ML-r2SCAN predicts that monoclinic SnAgCoO<sub>6</sub> in C2/m has a formation energy per atom of -0.82 eV per atom. ML-r²SCAN+rVV10 gives amorphous gallium oxynitride (GaO<sub>1.11</sub>N<sub>0.26</sub>) (remark: a learned potential made the glass) a ρ of 5.27 g/cm^3. an ML model of the study of a defect (r²SCAN, against HSE06's band edges) predicts that a lithium interstitial in anosovite-type Ta<sub>3</sub>N<sub>5</sub> (remark: further charges may be stable) has a mid-gap defect formation energy in the most favourable chemical-potential limit of -0.39 eV. ML-r2SCAN gives a-Al<sub>2</sub>O<sub>3</sub> covered by W<sub>3</sub>Pb (remark: a learned potential made the glass) a work of separation with slabs frozen at the interface geometry of 0.39 J m-2. ML-r²SCAN+rVV10 with HSE06 band edges predicts that interstitial Te in AlInTe3 in P21/m (in the growth that favours it most) (remark: further charges may be stable) has an energy of defect formation with the Fermi level at the gap centre of 1.12 eV. ML-r2SCAN gives an amorphous SiO<sub>2</sub>/HfO<sub>2</sub> stack with an oxide layer whose cations are 75% promethium and 25% cerium (remark: a learned potential made the glass; this method failed a lab check; the HfO2 is largely crystalline) a ΔVt of -0.526 V. ML-r2SCAN gives triclinic Sc<sub>4</sub>Sr<sub>5</sub>SO<sub>14</sub> in P1 a total (electronic + ionic) dielectric constant of 24.7. ML-r²SCAN+rVV10 gives a Cd(0001) contact to 1L-GaSe an unrelaxed interfacial cleavage energy of 0.34 J m-2. ML-r2SCAN gives tetragonal MgCuCaP in P4/nmm a plasma frequency of 3.51 eV. an ML model of a learned potential gives amorphous B45Si36Ta19 oxide a ρ of 3.26 g/cm^3. ML-r2SCAN predicts that Sr12RhAu6 in R-3 has a predicted band-gap energy of 0.00 eV. ML-r²SCAN with HSE06 band edges gives chlorine replacing oxygen in orthorhombic Al<sub>2</sub>Sr<sub>2</sub>O<sub>5</sub> in Ima2 (at the defect's most favorable μ limit) (remark: further charges may be stable) an energy of defect formation with the Fermi level at the gap centre of 1.92 eV. ML-r2SCAN predicts that hexagonal CaSbC<sub>3</sub> in P6/mmm has a formation energy per atom of -0.20 eV per atom. ML-r²SCAN+rVV10 gives amorphous Ti89Zr11 at 2.369 g/cm³ (remark: a learned potential made the glass) a Young's modulus of elasticity of 92 GPa. ML-r²SCAN+rVV10 predicts that Fm-3m LiF(100) on R-3 ZnGeO3(0001) (remark: this method failed a lab check) has a work of separation (WoS) of 0.61 J m-2. ML-r2SCAN predicts that amorphous silicon titanium oxynitride (Si<sub>0.72</sub>Ti<sub>0.28</sub>O<sub>1.172</sub>N<sub>0.552</sub>) (remark: a learned potential made the glass) has a formation energy E<sub>f</sub> of -2.26 eV per atom. ML-r2SCAN predicts that a neutral missing oxygen atom in orthorhombic ZrPbO<sub>3</sub> (O-rich) has an E<sub>form</sub> of 5.21 eV. ML-r2SCAN gives a-Y<sub>0.64</sub>Al<sub>0.24</sub>Ta<sub>0.12</sub>O<sub>x</sub> (remark: a learned potential made the glass) an ε<sub>s</sub> of 17.0. ML-r²SCAN+rVV10 predicts that amorphous silicon-carbon (59 at.% Si and 41 at.% C, ρ = 2.313 g/cm³) (remark: a learned potential made the glass) has a Young's modulus of elasticity of 156 GPa. ML-r²SCAN+rVV10 with HSE06 band edges gives P4/nmm PbClF(001) on R-3 ZnPtF6(11-20) a valence band step from ZnPtF<sub>6</sub> to PbClF of 1.36 eV. ML-r²SCAN+rVV10 predicts that a-Al<sub>0.55</sub>La<sub>0.18</sub>Hf<sub>0.16</sub>Mg<sub>0.11</sub>O<sub>x</sub> (remark: a learned potential made the glass) has a Young's modulus of elasticity of 122 GPa. ML-r2SCAN gives amorphous Ag58In18Si17Zr7 oxide (remark: a learned potential made the glass) an ε<sub>s</sub> of 14.7. an ML model of a learned potential gives a-Se<sub>0.5</sub>Sb<sub>0.37</sub>Te<sub>0.13</sub> a ρ of 5.34 g/cm^3. ML-r2SCAN gives the (210) surface of Ba2SrRuO6 in Fm-3m a workfunction of 3.65 eV.